Within ML-r2SCAN meta-GGA, Pd2CuSi4 (Cc) is found to have a predicted bandgap of 0.0 eV.
hexagonal Cu₃Pb₄RhSc₄ (P6₃mc, hexagonal) was studied in ML-r2SCAN meta-GGA, where its K0 equals 89 GPa.
Within ML-HSE06 hybrid DFT, Sr2Mg2GeSi (P4mm) is found to have an electronic part of the relative permittivity (εel) of 14.
Within an ML model of the study of adsorption in HSE06+D4 (starting from r²SCAN's structures), the (610) facet of orthorhombic Ag₂Ga (Pmma, orthorhombic) is found to have a HSE06+D4 adsorption energy of oxygen of 0.8 eV.
Within ML-r2SCAN meta-GGA, monoclinic Ir₄K₂₁O₃₆Sc₆Y₃ (P2₁/c, monoclinic) is found to have an effective mass of a hole (m*h) of 13 m0.
amorphous Si50Al27Zr14Hf9 oxide was studied in ML-r2SCAN meta-GGA (remark: a learned potential made the glass), where its static dielectric constant ε0 equals 7.4.
WB(001) on top of PmPo(100) was studied in ML-r²SCAN+rVV10 (remark: this method failed a lab check), where its W_sep equals 1.9 J m⁻².
the Sb(0001)–1L PdS₂ interface was studied in ML-r²SCAN+rVV10 with HSE06 band edges (remark: this method failed a lab check), where its Schottky barrier Φn equals 0.5 eV.
The (010) surface of K6YSb3 (Immm) was studied in ML-r2SCAN meta-GGA, where its IP equals 2.4 eV.
Within ML-r²SCAN+rVV10, amorphous Ta59Hf21As20 oxide (remark: a learned potential made the glass) is found to have an E of 89 GPa.
the Hf(0001)–1L MoSSe (S side down) interface was studied in ML-r²SCAN+rVV10, where its unrelaxed work of separation W_sep equals 3.3 J m⁻².
the GaAs₁₋ₓSbₓ (x = 0.3125)/In₀.₃₇₅Ga₀.₆₂₅As₀.₉₃₇₅P₀.₀₆₂₅ interface, coherently strained to (110)-oriented GaSb was studied in ML-HSE06 with spin–orbit coupling (remark: this method failed a lab check), where its valence band offset Ev(GaAs₀.₆₈₇₅Sb₀.₃₁₂₅) − Ev(In₀.₃₇₅Ga₀.₆₂₅As₀.₉₃₇₅P₀.₀₆₂₅) equals 0.2 eV.
Si0.6875Ge0.28125Sn0.03125/Si0.75Ge0.25 on Si0.5Ge0.5(001) was studied in ML-HSE06 with spin–orbit coupling (remark: this method failed a lab check), where its valence band offset Ev(Si₀.₆₈₇₅Ge₀.₂₈₁₂₅Sn₀.₀₃₁₂₅) − Ev(Si₀.₇₅Ge₀.₂₅) equals 0.1 eV.
Within ML-r²SCAN+D3, amorphous As14Te80Se6 (remark: a learned potential made the glass) is found to have a formation energy E_f of 0.1 eV per atom.
Within ML-r²SCAN+rVV10, amorphous 88.9SiO₂–11.1Li₂O (mol%) (remark: a learned potential made the glass) is found to have a ΔEf of -2.9 eV per atom.
Within ML-r²SCAN+rVV10, a-Al₀.₉₃Si₀.₀₇O₀.₆₁₄N₀.₆₁₄ (remark: a learned potential made the glass) is found to have a gravimetric density of 3.1 g/cm³.
The (111) surface of Cu5Al9TiS20 (Cm) was studied in ML-r2SCAN meta-GGA, where its adsorption energy E_ads of C at the r2SCAN level equals 3.6 eV.
orthorhombic BeKScTe₃ (Cmcm, orthorhombic) was studied in ML-r²SCAN+rVV10, where its electron effective mass equals 0.7 m0.
Within ML-r²SCAN+D3, a-Ge₂₅Sb₁₇Te₂₈Se₃₀ (remark: a learned potential made the glass) is found to have a formation energy E_f of -0.1 eV per atom.
The point defect C_O in MgO₃Si orthopyroxene (in the growth limit that most favours this defect) was studied in ML-r²SCAN with HSE06 band edges (remark: further charges may be stable), where its defect formation energy at mid-gap equals 4.3 eV.
Within ML-r²SCAN+rVV10, the (212) facet of tetragonal Ca₂CdTe₃ (P4₂/mmc, tetragonal) is found to have a γ_surf of 0.5 J m⁻².
The (010) facet of orthorhombic K₂MnS₂ (Ibam, orthorhombic) was studied in ML-r2SCAN meta-GGA, where its IP equals 3.1 eV.
the KTaₓNb₁₋ₓO₃ (x = 0.75)/Ba₀.₅Pb₀.₅Zr₀.₅Ge₀.₅O₃ interface, coherently strained to (001)-oriented KTaO₃ was studied in an ML model of a dielectric-dependent hybrid with spin–orbit coupling (remark: this method failed a lab check), where its conduction band offset Ec(Ba₀.₅Pb₀.₅Zr₀.₅Ge₀.₅O₃) − Ec(KTa₀.₇₅Nb₀.₂₅O₃) equals 1.6 eV.
Within ML-r²SCAN+rVV10, amorphous Si9Te64Se27 (remark: a learned potential made the glass) is found to have a ΔEf of 0.0 eV per atom.